Properties predicted by machine learning for real and hypothetical materials (not first-principles results):

Crystal	Space group	Theory	Result
Ca3Y	No. 225	ML-DFT (r2SCAN)	SOC-corrected cohesive energy 2.5 eV/atom
Hf2Cu5Ge4	No. 55	ML-DFT (r2SCAN)	plasma frequency along the direction where it is highest 4.1 eV